Formula  Space group  Case  Functional  Remark  Result
ordered P2Te1.5S1.5  Cm  -  ML-r2SCAN+rVV10  -  lattice vibrational free energy at 1000 K -382 meV per atom
CaLa3In4  R-3m  -  ML-DFT-r2SCAN  -  imaginary dielectric function ε2 (interband only) at 1 eV 33.5
barium magnesium fluoride  Cmc21  iron-for-magnesium substitution (Fe_Mg)  ML-DD-RSH-CAM  further charges may be stable  E_CBM - E(+1/0) 5.22 eV
Bi4Cu2O  Fd-3m  -  ML-DFT-r2SCAN  -  μ0M 0.017 T
Sc2RhZn3  Pmm2  -  ML-DFT-r2SCAN  -  elastic stiffness constant C11 156 GPa
Sr7Cu3Ag3IrAu2  C2/m  -  ML-DFT-r2SCAN  -  reflectance (λ = 650 nm) 55.4 %
InBrH2  P-1  -  ML-r2SCAN+rVV10 shifted to the HSE06 gap  -  static refractive index n(0) 2.06
BaY2SnSe6  P-1  -  ML-DFT-r2SCAN  -  atomic volume 31.3 Å³/atom